Formula, Space group, Functional, Crystal density [g/cm3]
Rb5NaBr6, C2/m, ML-r2SCAN+rVV10, 3.40
Zr2HfIr, P4/mmm, ML-r2SCAN meta-GGA, 11.5
Ba5Os2Ag, I4/mcm, ML-r2SCAN meta-GGA, 6.53
Rb2Cu2I5, Ima2, ML-r2SCAN+U+rVV10, 4.51